Machine-learning estimates, not calculations

| Compound | Method | Work of separation (WoS) [J/m²] |
|---|---|---|
| CaTi2O4(001) (Cmcm) grown on VTc(100) (Pm-3m) | ML-r2SCAN+rVV10 | 3.1 |
| W(110) (Im-3m) grown on Ta2GaC(0001) (P63/mmc) | ML-r2SCAN+rVV10 | 5.9 |